Estimates, from a fitted model

compound | ML-estimated bulk modulus K [GPa]
Y₁.₉Tb₀.₁Se₃ | 64
Fe₁₁TiTm | 140
In₄Pr₂O₉ | 160
Nd₃Ba₂K₃S₃O₅ | 61
Y₂Se₃ | 55
NbTiAsC | 200
Co₃Mo₂P₃W₂Se₁₇ | 41
Bi₂.₉Au₀.₁SbO₇ | 80